# Surrogate-model predictions for possibly hypothetical materials (not simulated directly)

Compound, Symmetry, Functional, Remark, Predicted direct band gap with SOC [eV]
CsInSnCl6, P312, ML-HSE06, -, 3.95
Ba11AlSb9, Iba2, ML-r2SCAN+rVV10, -, 1.07
Cs8SrMgSb4, Cc, ML-HSE06, -, 1.26
RaPb2O2S, P2_1/m, ML-r2SCAN+rVV10, -, 2.33
Cs2Zn3Sn2S8, P-1, ML-r2SCAN+rVV10, -, 2.45
K3Tl2Si5Se15, P-1, ML-r2SCAN+rVV10, -, 1.32
Rb3TlCr2Se8, P-3m1, ML-r2SCAN, -, 0.71
Sr2ZrGeAs4O16, R3m, ML-GW (G₀W₀@r2SCAN), -, 6.44
Sr2TiThN4, P2/m, ML-HSE06, -, 1.02
SrCaSe2, Cm, ML-r2SCAN+rVV10, -, 2.84
Mg2Zn2Co2S7, P-42m, ML-r2SCAN+rVV10, -, 0.82
Cs2PuF6, Fm-3m, ML-r2SCAN+rVV10, -, 1.64
Gd2(SeO3)(SeO4)(MoO3), P2_1/c, ML-r2SCAN, -, 3.50
Ca2TeCl2, P-3m1, ML-HSE06, -, 3.87
LiInHgF6, Cmme, ML-HSE06, -, 4.46
TbInF4, Pmc2_1, ML-HSE06, 4f levels left out, 3.62
Li2MgTiS4, Fddd, ML-r2SCAN+rVV10, -, 2.07
Mg2BaTeO6, R3, ML-r2SCAN, -, 3.74
SrAlIn4PbO10, R3, ML-r2SCAN, -, 0.91
K2PdSi5S12, P4/mbm, ML-GW (G₀W₀@r2SCAN), -, 3.73
ZnMo2O5, P-43m, ML-HSE06, -, 2.13
Rb5AuF6, C2/m, ML-r2SCAN, -, 3.53
NaPtPS4, I4/mcm, ML-HSE06, -, 2.70
BaMg2Cu6Ir4Se8O8, P-42_1m, ML-HSE06, -, 0.52
YUO4, C2/c, ML-HSE06, -, 2.92
B10H16I2N2Po2, P21/c, ML-r2SCAN+rVV10, -, 2.41
RbLi2Sb, Pba2, ML-HSE06, -, 1.37
Cs8Zn4Ge2Sb4Rh, Amm2, ML-r2SCAN, -, 0.67
BaSrAgBi, F-43m, ML-HSE06, -, 0.37
Sr4Ta2O9, C2/c, ML-HSE06, -, 5.46
La(CO3)F, P-62m, ML-GW (G₀W₀@r2SCAN), -, 8.21
CsUNbO6, P21/c, ML-r2SCAN, -, 2.20